Wherever a method is named below, the value is a machine-learned estimate of what it would give, not a calculation or measurement. Some random noise has been added.

Q: What is the estimated r2SCAN separation energy per unit area (after relaxation, impurity kept on the side that minimizes the energy) for tetragonal zirconia-type ZrO2(101) covered first with 2/3 ML of Cl and then with Mo(110) (remark: not checked against measurements)? A: 0.1 J/m².
The short answer is that the estimated HSE06 binding energy (energy released when two neutral defects form a neutral pair) for C occupying one Si site immediately neighbouring Nb substituting for Si in Si (Fd-3m) is 1.2 eV.
The estimated r2SCAN data give the relaxed separation work (lower of the values for leaving the impurity on the film or on the substrate) for CrB-type NbB(010) covered first with a sheet density of 1.2e15 H atoms per cm² and then with W(110) (remark: not checked against measurements) as 3.66 J/m2.
The estimated r2SCAN+rVV10 work of adhesion (energy per area to part the interface into relaxed surfaces, leaving the impurity where the energy is lower) for the interface between Ni(001) and TiO2(110) (rutile structure) containing B at 6.5 atoms per nm² (remark: this method failed a lab check: a work of adhesion's change between two substrates) is 1.73 J/m².
As for Ga on a host lattice site where Ca5Si3 meets Ge(111) (remark: an idealized interface), the dopant segregation energy (best interface site relative to the semiconductor interior, negative if the interface is preferred) with estimated r2SCAN comes out at -0.5 eV.
When a pair of adjacent defects in LaAlO3 comprising a single Mo interstitial and H at a site normally held by O is treated with estimated HSE06, the neutral-pair binding energy is 3.9 eV.
Density functional theory with estimated HSE06 puts the binding energy (separated minus paired, all defects neutral) for substitutional Au on the W site and a vacancy on the Se sublattice in adjacent positions in the monolayer WSe2 lattice at 1.2 eV.
The value we adopt for the estimated HSE06 binding energy (separated minus paired, all defects neutral) of the 1NN complex of Sb substituting for O with Cr substituting for Sn in rutile SnO2 is 1.8 eV.
System: Se at a site normally held by Ge as a nearest neighbour of the Mg_Ge substitutional defect in SiGe (F-43m); functional: estimated HSE06; pair binding energy (energy of the isolated neutral defects minus that of the neutral pair): 1.8 eV.
Note that the estimated HSE06 binding energy (neutral pair relative to its separate neutral parts, positive if bound) for zinc-blende InP with the P vacancy sitting right next to Cl substituting for P is 1.66 eV.
